Properties predicted by machine learning for materials that may not exist (not calculations):

Within ML-r²SCAN, the (221) surface of CAs3 in Pm-3m is found to have a work function of 4.60 eV.
Within ML-r²SCAN, GeGa(111) in Fd-3m is found to have a work function of 4.57 eV.
Ra4La3Ge8(112) in I4/mcm was studied in ML-r²SCAN, where its work function equals 2.34 eV.
Within ML-r²SCAN, V3CSe3(100) in P21/m is found to have a work function of 5.26 eV.
The (01-12) surface of YHf2C3 in P-3m1 was studied in ML-r²SCAN, where its work function equals 4.04 eV.
K3ZnO(010) in Cmcm was studied in ML-r²SCAN, where its work function equals 2.21 eV.
Within ML-r²SCAN, TiVRh2(311) in Fm-3m is found to have a work function of 3.94 eV.
Within ML-r²SCAN, NdNi6Ge4(10-17) in R-3m is found to have a work function of 4.09 eV.
Within ML-r²SCAN, Ca6Zn5In(131) in Cmmm is found to have a work function of 3.06 eV.
Pd4AgB(111) in C2/m was studied in ML-r²SCAN, where its work function equals 4.71 eV.
The (10-1) surface of Re13V2 in P-1 was studied in ML-r²SCAN, where its work function equals 4.51 eV.
Within ML-r2SCAN+rVV10, Co3In2Ge2(0001) in P-3 is found to have a work function of 4.43 eV.